Estimated by a model fitted to DFT

ScB2(0001) (P6/mmm)/ZnTe(111)A (F-43m) junction by estimated r2SCAN+rVV10 (remark: this method failed a lab check: work of separation) -> work of separation 1.83 J/m^2
Ca4As2O(001) (I4/mmm)/LiCoO2(10-14) (R-3m) junction by estimated r2SCAN+rVV10 -> work of separation 0.96 J/m^2
Fm-3m Al(111) on R-3m RbErS2(10-14) by estimated r2SCAN+rVV10 (remark: this method failed a lab check: work of separation) -> work of separation 0.66 J/m^2
ScNi2(111) (Fd-3m)/MoGe2(100) (Pnma) junction by estimated r2SCAN+rVV10 -> work of separation 3.55 J/m^2
Ti(0001) on top of rock salt-type TiN(001) by estimated r2SCAN+rVV10 (remark: this method has passed no lab check, and failed one on pairs that react) -> work of separation 3.16 J/m^2
Cr3C2(001) (Pnma)/Cu2GeTe3(010) (Imm2) junction by estimated r2SCAN+rVV10 -> work of separation 2.21 J/m^2
NiTiO3(10-11) (R-3)/SiO2(001) (I-42d) junction by estimated r2SCAN+rVV10 -> work of separation 2.67 J/m^2
V2AlC(0001) (P63/mmc)/ScAl3N4(010) (Cm) [wurtzite (11-20)] junction by estimated r2SCAN+rVV10 (remark: this method failed a lab check: work of separation) -> work of separation 2.82 J/m^2
Ni3Si(100) (Pm-3m)/Zr9S2(001) (I41/amd) junction by estimated r2SCAN+rVV10 -> work of separation 4.57 J/m^2
Zr2Ni(110) (I4/mcm)/SrSb2O6(11-20) (P-31m) junction by estimated r2SCAN+rVV10 (remark: this method failed a lab check: work of separation) -> work of separation 4.76 J/m^2
YSe(100) (Fm-3m)/Mg(10-10) (P63/mmc) junction by estimated r2SCAN+rVV10 -> work of separation 0.82 J/m^2
Fm-3m TaC(100) on I4/m Hf5Te4(110) by estimated r2SCAN+rVV10 -> work of separation 1.39 J/m^2
CrSb(10-10) (P63/mmc)/WTe2(001) (Pmn21) junction by estimated r2SCAN+rVV10 -> work of separation 0.27 J/m^2
R-3m PtCoO2(11-20) on Pm-3m TiRe(100) by estimated r2SCAN+rVV10 -> work of separation 4.23 J/m^2
P212121 GeF2(100) on Fm-3m NaCl(100) by estimated r2SCAN+rVV10 -> work of separation 0.21 J/m^2
VRh3(110) (Pm-3m)/Re(0001) (P63/mmc) junction by estimated r2SCAN+rVV10 -> work of separation 4.79 J/m^2
Mo3Si(111) (Pm-3n)/Li2CeP2(0001) (P-3m1) junction by estimated r2SCAN+rVV10 (remark: this method failed a lab check: work of separation) -> work of separation 2.36 J/m^2
Pb(111) (Fm-3m)/LiF(100) (Fm-3m) junction by estimated r2SCAN+rVV10 (remark: this method failed a lab check: work of separation) -> work of separation 0.24 J/m^2
RbCl(110) (Fm-3m)/NaLuS2(10-14) (R-3m) junction by estimated r2SCAN+rVV10 -> work of separation 0.41 J/m^2
MoP(10-10) (P-6m2)/Pt(111) (Fm-3m) junction by estimated r2SCAN+rVV10 -> work of separation 3.97 J/m^2
Fm-3m Ag(110) on Im-3m Fe(110) by estimated r2SCAN+rVV10 -> work of separation 2.74 J/m^2
Bi2Ru2O7(110) (Fd-3m)/LuRh2(110) (Fd-3m) junction by estimated r2SCAN+rVV10 -> work of separation 3.5 J/m^2
IrO2(100) (P42/mnm)/CsO(011) (Immm) junction by estimated r2SCAN+rVV10 (remark: this method failed a lab check: work of separation) -> work of separation 0.86 J/m^2
VB2(10-12) (P6/mmm)/Ir(110) (Fm-3m) junction by estimated r2SCAN+rVV10 -> work of separation 5.29 J/m^2